Approximate values from a learned model for known or invented materials (not calculations).

1. orthorhombic Ag7Zn2Al2 [#44]: ML-r2SCAN meta-GGA net spin moment 0.000 μB/atom
2. orthorhombic Sn3IrGe3 [#63]: ML-r2SCAN meta-GGA rms Fermi velocity ⟨v_F²⟩^(1/2) 6.51 ×10⁵ m/s